Approximate values from a learned model for possibly hypothetical materials (not first-principles results)

Task: estimate the ML-r2SCAN+rVV10 result for Tl(0001) deposited on Pd$_2$Si(10−11) (remark: this method failed a lab check).
Answer: equilibrium contact angle 0 °

Task: estimate the ML-DFT-r2SCAN result for Ni2CoAl (space group Fm-3m).
Answer: maximum on-site magnetic moment 1.89 μ_B

Task: estimate the ML-DFT-r2SCAN result for Ca$_2$Ga$_3$Ge (space group Fmmm).
Answer: universal anisotropic index 0.53

Task: estimate the ML-DFT-r2SCAN result for Mg$_2$TaN$_3$ (space group C2/c).
Answer: valence band DOS mass 0.95 mₑ

Q: What does ML-DFT-r2SCAN give for La$_6$In$_2$Ge (space group P-42$_1$m)?
A: The average interband ε₂ between 800 and 2500 nm is 42.6.

Task: estimate the ML-DFT-r2SCAN result for Al5As3Se3 (space group Pmm2).
Answer: effective e$_{33}$ along the optimum direction 0.17 C/m2

Q: What does ML-DFT-r2SCAN give for Ho$_2$Mg$_3$SnO$_8$ (space group P6$_3$mc) (at T = 300 K)?
A: The median group speed of heat-conducting phonon modes is 3.11 km/s.

Q: What does ML-r2SCAN and r2SCAN+rVV10 give for Li$_2$GaAlSe$_4$ (space group I-4)?
A: The electronic polarisability is 24.6 Å³ per formula unit.